# Machine-learning estimates (not calculations)

formula, symmetry, case, method, valence band maximum below the vacuum level [eV]
Rb3VO4, I-42m, (001) surface, ML-r²SCAN, 4.03
(201) orthorhombic CaZnTa4O12 surface, Cmmm, -, ML-r²SCAN, 7.16
(20-1) monoclinic MgBe2(AsO4)2 surface, P21/c, -, ML-r²SCAN, 8.04
(011) monoclinic Fe3VO4 surface, P2/c, -, ML-r2SCAN+U, 3.91